Provenance: each value below was estimated by a machine-learned model emulating the named method, and none was calculated or measured. Some random noise has been added.

We report the surrogate r2SCAN+rVV10 relaxed work of adhesion for corundum-structured Al2O3(0001) covered first with B at an areal density of 10.2 nm^-2 and then with Pt(111) (remark: this method failed a lab check: a work of adhesion's change between two substrates) as about 1.6 J/m2.
The interfacial dopant segregation energy that surrogate r2SCAN meta-GGA assigns to Sn on a host lattice site at the boundary between Si(111) and a film of Al (fcc) (remark: an idealized interface) is about -0.2 eV.
We consider a Pd interstitial defect neighboring a substitutional Al impurity in α-germanium, for which the surrogate HSE06 hybrid DFT binding energy (positive if they attract) (between neutral defects) is 1.41 eV.
Within surrogate r2SCAN+rVV10, the interfacial work of separation (both surfaces relaxed, impurity retained by the one that binds it more strongly) for Cu(001) deposited over B at a coverage of 3/4 ML on MgCO3(10-14) (remark: this method failed a lab check: a work of adhesion's change between two substrates) comes to 0.7 J/m2.
At the surrogate r2SCAN+rVV10 level, the relaxed film-substrate work of separation for the interface between Ag(001) and Ti2N(101) containing H at a coverage of 0.35 ML (remark: this method has passed no lab check, and failed one on pairs that react) is about 2.0 J/m2.
For a system consisting of Pd(001) deposited over a sheet density of 1.3e15 B atoms per cm² on W2C(111) (remark: this method has passed no lab check, and failed one on pairs that react), the surrogate r2SCAN+rVV10 work of adhesion (energy per area to part the interface into relaxed surfaces, leaving the impurity where the energy is lower) is 3.8 J/m2.
For a tungsten dopant on a zinc site neighboring the manganese interstitial (W_Zn–Mn_i) in ZnGaInO4 (No. 10, ordered alloy structure), the pair binding energy for neutral defects (positive if bound) expected from surrogate HSE06 hybrid DFT is 0.8 eV.
